Q: What does ML-r2SCAN+U give for orthorhombic CoGa$_{2}$SeO$_{8}$ (space group #65)?
A: The electron effective mass is 4.8 m_0.

Q: What does ML-r²SCAN give for barium platinum hydride (BaPtH6) (space group Cm)?
A: The electron effective mass is 0.69 m_0.

Q: What does ML-r2SCAN+rVV10 give for tetragonal LaBi$_{8}$As$_{7}$O$_{23}$ (space group #107)?
A: The electron effective mass is 0.83 m_0.

Q: What does ML-r2SCAN+rVV10 give for tetragonal Rb$_{3}$CeEr$_{2}$Bi$_{4}$S$_{12}$ (space group #139)?
A: The electron effective mass is 0.40 m_0.

Q: What does ML-r2SCAN+rVV10 give for tetragonal Lu$_{3}$Ta$_{2}$NbO$_{12}$ (space group #81)?
A: The electron effective mass is 4.1 m_0.

Task: estimate the ML-r2SCAN+rVV10 result for monoclinic C$_{2}$H$_{6}$O$_{2}$ (space group #15).
Answer: electron effective mass 1.73 m_0

Task: estimate the ML-r²SCAN result for monoclinic Na$_{3}$Cu$_{2}$GaO$_{6}$ (space group #12).
Answer: electron effective mass 2.33 m_0

Task: estimate the ML-r2SCAN+rVV10 result for triclinic BiSbSe$_{4}$ (space group #1).
Answer: electron effective mass 0.37 m_0

Q: What does ML-r2SCAN+U+rVV10 give for tetragonal K$_{3}$Mn$_{2}$Cl$_{7}$ (space group #139)?
A: The electron effective mass is 1.64 m_0.

Task: estimate the ML-r2SCAN+rVV10 result for orthorhombic BaLaCuSeS$_{2}$ (space group #63).
Answer: electron effective mass 0.74 m_0

Q: What does ML-r2SCAN+U give for hexagonal Tl$_{2}$Ba$_{6}$Mn$_{2}$Ru$_{2}$O$_{17}$ (space group #194)?
A: The electron effective mass is 7.1 m_0.

Q: What does ML-r2SCAN+rVV10 give for monoclinic Na$_{2}$LiSmEr$_{2}$Se$_{6}$ (space group #7)?
A: The electron effective mass is 0.56 m_0.